crystal, symmetry, theory, shear modulus of elasticity [GPa]
In3SC2, Immm, ML-DFT-r2SCAN, 42.0